Mo3Te5 (Pm), (111) surface by ML-r²SCAN+rVV10 → γ_surf 0.42 J m-2
tetragonal Al2Sn4Bi8S3O22 (I4/mmm), (101) surface plane, from the bulk band edges by ML-r2SCAN meta-GGA → ionization potential (IP) 5.19 eV
orthorhombic Sr3PtS2 (Immm), (103) surface plane, from the bulk band edges by ML-r²SCAN+rVV10 → ionization potential (IP) 4.42 eV
rhombohedral ScAsO3 (R3m) by ML-PBE0 → electronic dielectric constant 3.38
Lu6Zr3N10 (C2/m) by ML-r2SCAN meta-GGA → G-modulus 133 GPa
monoclinic K2Zr2O5 (C2/m) by ML-r²SCAN+rVV10 → bulk elastic modulus 72 GPa
tetragonal ZnInAlSe4 (I-4), (110) surface plane, from the bulk band edges by ML-r²SCAN+rVV10 → ionization potential (IP) 6.48 eV
Pd2B on AlGaN2(0001) by ML-r2SCAN meta-GGA → specific interfacial energy 1.29 J m-2
SrLa4Pb2PBi (C2/m), (100) surface by ML-r2SCAN meta-GGA → work function φ 2.85 eV
SnNb2O6(100) [C2/c] with a LaMg3(100) [Fm-3m] overlayer by ML-r²SCAN+rVV10 (remark: this method failed a lab check) → separation work 1.94 J m-2
Pd3Be on amorphous Al2O3 with 7 O/nm² between them by ML-r2SCAN meta-GGA (remark: a learned potential made the glass; this method failed a lab check) → effective work function 6.00 eV
a-Hf–Zr–W–O (24.8 at.% Hf, 3.9 at.% Zr, 3.5 at.% W and 67.8 at.% O) by ML-r²SCAN+rVV10 (remark: a learned potential made the glass) → Young modulus 127 GPa
orthorhombic BiNiB3O7 (Cmme), at 300 K by ML-r²SCAN+U → isotopically pure lattice thermal conductivity 10.1 W/(m K)
DyCo4As2 (P42/mnm) by ML-r2SCAN meta-GGA → ΔH_f -0.45 eV per atom
rhombohedral bismuth(III) sulfide (Bi2S3) (R-3m), bismuth vacancy migration, ion charge: 3, path: the easiest by ML-r²SCAN+rVV10 on a learned potential's paths → migration barrier 1.22 eV
tetragonal In16SnBi18Sb2 (P-4) by ML-r²SCAN+rVV10 → intraband plasma frequency 1.36 eV